{"formula": "Ba2Ni4CuP3", "sg": "P-4m2, no. 115", "xc": "ML-DFT (r2SCAN)", "predicted E_gap with SO coupling [eV]": 0.00}
{"formula": "TiTa3V2", "sg": "C222, no. 21", "xc": "ML-DFT (r2SCAN)", "ρλ [×10⁻¹⁶ Ω m²]": 12.5}
{"formula": "HfTi4O10", "sg": "I4_1/a, no. 88", "xc": "ML-DFT (r2SCAN)", "volume [Å³ per atom]": 10.8}
{"formula": "C7F8Cl3P", "sg": "P2_1/c, no. 14", "xc": "ML-r2SCAN+rVV10", "n-type DOS effective mass [m₀]": 4.9}
{"formula": "Ba5Pt2O9", "sg": "P321, no. 150", "xc": "ML-DFT (r2SCAN)", "band-gap shift per unit pressure [meV/GPa]": 11}
{"formula": "Ru(10-10) (P6_3/mmc)/CaS(100) (Fm-3m) stack, lattice match 2", "xc": "ML-r2SCAN+rVV10", "interface dipole potential step ΔV [eV]": 2.04}
{"formula": "Cu3B2SeS7N2", "sg": "P2/m, no. 10", "xc": "ML-DFT (r2SCAN)", "universal elastic anisotropy index": 2.20}
{"formula": "Sr3ScZr2As6", "sg": "C2/m, no. 12", "xc": "ML-r2SCAN+rVV10", "spectral reflectance R(λ) at 550 nm [%]": 39.4}